Learned estimates of DFT results (not simulated directly).

Sn–Pb–Zn–O glass (21.3 at.% Sn, 10.6 at.% Pb, 7.5 at.% Zn and 60.6 at.% O) by ML-r²SCAN+rVV10 (remark: a learned potential made the glass) → gravimetric density 6.91 g/cm3
GeTeSe glass (atomic ratio Ge:Te:Se = 28:24:48) by ML-r²SCAN+rVV10 (remark: a learned potential made the glass) → gravimetric density 4.57 g/cm3
glassy AgAl (atomic ratio Ag:Al = 62:38) by ML-r²SCAN+rVV10 (remark: a learned potential made the glass) → gravimetric density 7.05 g/cm3
Hf–Sr–Ca–O glass (25.9 at.% Hf, 6.3 at.% Sr, 4.8 at.% Ca and 63 at.% O) by ML-r²SCAN+rVV10 (remark: a learned potential made the glass) → gravimetric density 7.77 g/cm3